Estimates, from a fitted model

# ML-estimated melting point [K]; ML-estimated Young's modulus [gigapascals]; ML-estimated thermal conductivity k [W/(m K)]; ML-estimated polycrystalline bulk modulus [GPa]
CeAl2Si3, 1392 115 17.5 84
BrCl5, 189 10.6 0.97 6.7
Co17Se2, 1514 184 20.6 154
Eu0.72Ni0.28O, 1988 140 2.77 118
Tl2Si(TaSe3)2, 1217 47.5 1.91 38.6
Cl19K10Tb3, 986 21.8 1.10 17.0
AlOPSr, 1883 116 6.2 81
Tm26Ru8Al9, 1363 97 1.20 81
P6/mmm CaCo5, 1484 141 26.4 115
Tb5Mg3, 1141 51 8.5 41.2
KCl0.33Br0.67, 973 20.7 2.93 16.5
CsYO2, 2031 123 2.41 85
RbB5.3298O0.3402, 2175 231 14.6 127
Ta0.6Nb0.4, 2926 142 49.5 185
Ba0.3984Pb0.5976Se0.976F0.028, 1362 54 0.59 40.3
ScP2, 1580 163 10.8 97
NdLu, 1434 54 12.1 41.0
Mg0.95Eu0.05GeP2, 1263 83 13.4 69
silicon tetrahydride (P2_1/c), 111 7.9 6.5 3.72
I4/mmm Fe4Co3, 1688 217 109 178
Rb2As2SeO6, 822 37.0 1.21 27.2
SrMg3F8, 1379 97 3.90 77